Estimated by a model fitted to DFT

| Formula | Symmetry | Case | Functional | Remark | Result |
|---|---|---|---|---|---|
| hexagonal BN | - | S substituting for N next to a single Sr atom replacing B | ML-predicted HSE06 | shallow levels aren't counted | location of ε(+2/+1) above the valence band edge 0.64 eV |
| β-Si3N4 | - | first-neighbour pair formed by Sn on the Si sublattice and the V_N defect | ML-estimated HSE06 | - | binding energy of the 0 complex 1.97 eV |
| bixbyite Y2O3 | - | complex of Al replacing an Y atom and substitutional Na on the Y sublattice | estimated HSE06 | - | binding energy in the neutral charge state 1.26 eV |
| rhombohedral LaAlO3 | - | Si_La substitutional defect with substitutional Ca on the Al site as its nearest neighbour | ML-predicted HSE06 | - | binding energy (positive if they attract) (Fermi level at mid-gap) 0.82 eV |
| MgO | Fm-3m | vacancy-mediated Sn_Mg (V_Mg partner), q = -2, rock-salt | ML-HSE06 | - | energy barrier for diffusion (excluding formation) 2.45 eV |
| diamond cubic Si | Fd-3m | Cr at a Si site next to a Si_i interstitial | ML-estimated HSE06 | - | energy lowering upon pairing, Cr_Si(0) + Si_i(0) → Cr_Si–Si_i(0) 1.81 eV |
| wurtzite AlN | P63mc | beryllium atom at an interstitial site beside a Sn_Al substitution | ML-predicted HSE06 | shallow levels aren't counted | transition level for +3/+1 relative to the VBM 2.66 eV |
| ZnO | P63mc | mobile interstitial Pd in the +2 charge state, wurtzite | ML-estimated HSE06 | - | activation energy for migration 0.88 eV |
| In0.5Ga0.5As, with In and Ga in alternate (001) planes (the real alloy is mostly random) | - | Ga vacancy beside Sc at an In site | surrogate HSE06 | shallow levels aren't counted | ε(-1/-2) above the valence band maximum 0.33 eV |
| BAs | - | +2 state of Nb_B with a neighbouring V_B, zinc-blende | ML-HSE06 | - | hopping barrier for long-range diffusion 4.18 eV |
| monoclinic HfO2 | P21/c | complex of a Ca atom occupying a Hf site and Re at a Hf site | estimated HSE06 | shallow levels aren't counted | transition level above valence band (-2/-3) 5.31 eV |
| cubic Sc2O3 | Ia-3 | nearest-neighbour pair of substitutional In on the Sc site and C substituting for Sc | ML-estimated HSE06 | - | binding energy for E_F pinned at the conduction band's bottom 0.13 eV |